Estimates, from a fitted model

# ML-estimated formation enthalpy [eV/atom]
MnFe2S4 [Fd-3m] = -0.66
Rh0.05Ru0.95S1.96 = -0.69
SmOF = -4.18
La5H3Pb2O10 = -2.66
MgTeO4 [P2/c] = -1.88
Mg5Ge3 = -0.32
CaH2Cl2O = -1.93
Cr5Si2 = -0.29
Fe3N2O8 [C2/m] = -1.07
SeTi2O6 = -2.45
PtAu2 = 0.02
BaSrCeTe2O8 = -2.49
TeS2 = 0.00
ScGa2P = -0.78
MgK8SeO8 = -1.77
LiV5O13 = -2.37
Ga4Ge3 = -0.03
MoBi = 0.19
La2AlRu9 [P6/mmm] = -0.10
BaAsF5 = -3.09
YbO2 [Fm-3m] = -3.11
YbZn3Br9 = -1.38
Ba3Sb2F12 = -3.37
Cl5La2 = -2.64